# Estimates from a network trained on simulations for real and hypothetical materials (not simulated directly)

| formula | symmetry | method | electron density of states mass [m_e] |
|---|---|---|---|
| Ba4MnNbO8 | Cmmm | ML-r2SCAN+U | 1.81 |
| C9H18Br2N6OS | P-1 | ML-r2SCAN+rVV10 | 7.7 |
| Hg₁₂H₈Cl₂N₂O₂ | P2₁/c | ML-r2SCAN+rVV10 | 0.61 |
| Cs₂B₄Pd₂O₉ | R-3m | ML-r2SCAN meta-GGA | 6.0 |
| CeSe2I2 | C2/m | ML-r2SCAN+rVV10 | 27 |
| KNaTeF6 | P312 | ML-r2SCAN meta-GGA | 2.07 |
| K(O₂)Se₂ | C2/m | ML-r2SCAN+rVV10 | 3.4 |
| BiBS₃ | Pna2₁ | ML-r2SCAN meta-GGA | 1.68 |
| CrSF | P3m1 | ML-r2SCAN+rVV10 | 4.1 |
| CoRhF₆ | P-1 | ML-r2SCAN+U | 7.8 |
| C₂H₉GeNO | Pnma | ML-r2SCAN+rVV10 | 1.19 |
| Ca₆SnO₈ | P-1 | ML-r2SCAN meta-GGA | 0.46 |
| SrFe₃(WO₄)₃ | Imma | ML-r2SCAN+U | 2.9 |
| SbTeSe₂ | P1 | ML-r2SCAN+rVV10 | 0.76 |
| BaAlH4I | C2/m | ML-r2SCAN meta-GGA | 0.86 |
| BiMgSeN | R-3m | ML-r2SCAN meta-GGA | 0.68 |